# Values estimated by a neural network for known or invented materials (not first-principles results)

[ML-r2SCAN] β-Co, dilute In solute: heat of solution from its element = 0.96 eV
[ML-r2SCAN+rVV10] amorphous silver-germanium-antimony-sulfur (23 at.% Ag, 9 at.% Ge, 6 at.% Sb and 62 at.% S) (remark: a learned potential made the glass): Young's modulus = 28.4 GPa
[ML-r2SCAN+rVV10 with HSE06 band edges] rhombohedral Fe2O3 (01-12)/TiO2 (110) (P42/mnm): valence offset (film less substrate) = 0.54 eV
[ML-r2SCAN+rVV10] amorphous Ge57As13In30 (remark: a learned potential made the glass): density = 5.98 g/cm³
[ML-r2SCAN+U] Nd2CoBr8 in C2/m: bulk modulus = 16.9 GPa
[ML-r2SCAN with HSE06 band edges] LiCuGeSe3 in P-1, Se self-interstitial, at the chemical potential limit most favorable to the defect (remark: further charges may be stable): formation energy with Fermi level in mid gap = 1.58 eV
[ML-r2SCAN0] Hf5Te6MoO25 in P2/m (remark: without LO-TO splitting): top optical phonon = 948 cm⁻¹
[ML-r2SCAN+rVV10] amorphous Sn70Zn27In3 oxide (remark: a learned potential made the glass): Young's modulus = 122 GPa
[ML-r2SCAN] a-La-Si-Ti-O (cation ratio La:Si:Ti = 67:27:6) (remark: a learned potential made the glass): formation energy = -3.47 eV/atom
[ML-r2SCAN] La4YGaPt2 in Amm2: bulk modulus = 55 GPa
[ML-r2SCAN] Ga4Bi in Imma, (114) surface: work function = 4.12 eV
[ML-r2SCAN] ScTaO4 in P21: static permittivity = 31.8
[ML-r2SCAN] SrB2Ti2 in I4/mmm, (103) surface: work function = 3.08 eV
[ML-r2SCAN] NaPtN in P42/mmc, neutral N monovacancy, under nitrogen-rich conditions: defect formation energy = 2.39 eV
[ML-r2SCAN+rVV10] P2Te3 in P-31m, (10-11) surface: ionization potential = 4.86 eV
[ML-r2SCAN+D3] amorphous Ge26Si18S56 (remark: a learned potential made the glass): formation energy = -0.39 eV/atom
[ML-r2SCAN] Na2TiF6 in R3: shear modulus = 12.6 GPa
[ML-r2SCAN] Ti6GaGe in Fm-3m: shear modulus = 59 GPa
[ML-r2SCAN] Zn3(BO3)2 in P-1: static permittivity = 6.9
[ML-r2SCAN+rVV10] BeZn7Cd4Te12 in Cc, (010) surface: ionization potential = 5.44 eV
[ML-r2SCAN+rVV10 with HSE06 band edges] cubic KMgF3 (110)/cubic Th3P4 (100): valence offset (film less substrate) = -6.65 eV
[ML-r2SCAN] Ba2CuF6 in C2/m: electronic permittivity = 2.68
[ML-r2SCAN with hybrid band edges] a-Si0.6Dy0.4O1.54N0.17 deposited on 1L MoS2 (remark: a learned potential made the glass; this method failed a lab check; 4f levels left out): electron barrier = 2.84 eV
[ML-r2SCAN+rVV10] AlHfBO5 in C2/c, (010) surface: surface energy = 1.27 J/m²